At the ML-r²SCAN level, Rb2NiV2O12As2 (space group P-1) shows a zero-point energy of 70 meV/atom.